These calculated values have been blurred a little, so none is exact

* beta-Ga2O3 (C2/m), hydrogen-iron pair (H_i–Fe_Ga): approximate HSE pair binding energy (energy cost of separating the pair) for (Fe_Ga-H_i)[2+] from Fe_Ga[+] + H_i[+] -0.44 eV
* wurtzite AlN (P63mc), O on N's site next to Zr on Al's site: approximate HSE (-/2-) defect level above the top of the valence band 5.59 eV
* zinc-blende GaP, vacancy-vacancy pair (Vac_P–Vac_Ga): approximate HSE (remark: v_Ga can rearrange into a lower defect; v_P can rearrange into a lower defect) pair binding energy (energy cost of separating the pair) for (Vac_Ga-Vac_P)[+] from Vac_Ga[0] + Vac_P[+] 2.11 eV
* 2H-Se2W (P63/mmc), vacancy-chlorine pair (Vac_Se–Cl_Se): approximate HSE (+/0) defect level below the bottom of the conduction band 0.5 eV
* α-GaN, sulfur-lithium pair (S_N–Li_Ga): approximate HSE pair binding energy (energy cost of separating the pair) for E_F at the VBM 1.01 eV
* sapphire (Al2O3), lanthanum-carbon pair (La_Al–C_Al): approximate HSE (remark: C_Al–La_Al(-3) has rearranged away from the named sites; C_Al–La_Al(-4) has rearranged away from the named sites; the host may rearrange around C_Al–La_Al(-4); C_Al–La_Al(-4) may not be converged) (3-/4-) defect level above the top of the valence band 6.33 eV
* zinc-blende AlAs, tellurium-silicon pair (Te_As–Si_Al): approximate HSE pair binding energy (energy cost of separating the pair) for (Si_Al-Te_As)[2+] from Si_Al[+] + Te_As[+] -0.33 eV
* diamond cubic Si (Fd-3m), nitrogen-sulfur pair (N_i–S_Si): approximate HSE (+/0) defect level above the top of the valence band 0.93 eV
* bixbyite In2O3 (Ia-3), interstitial F next to interstitial F: approximate HSE (remark: F_i–F_i can rearrange into a lower defect; F_i can rearrange into a lower defect) pair binding energy (energy cost of separating the pair) for (F_i-F_i)[-] from F_i[-] + F_i[0] 0.68 eV
* zinc-blende InP (F-43m), Be on In's site next to Be on In's site: approximate HSE (remark: the host may rearrange around Be_In–Be_In(0)) (0/2-) defect level above the top of the valence band 0.29 eV
* monoclinic O2Zr, silicon-hafnium pair (Si_Zr–Hf_Zr): approximate HSE (remark: some electrons of Hf_Zr–Si_Zr(-2) may be the host's own; some electrons of Si_Zr(-2) may be the host's own) pair binding energy (energy cost of separating the pair) for E_F at the CBM 0.23 eV
* monoclinic HfO2, fluorine-titanium pair (F_i–Ti_Hf): approximate HSE (remark: Ti_Hf–F_i can rearrange into a lower defect) (2-/3-) defect level above the top of the valence band 5.47 eV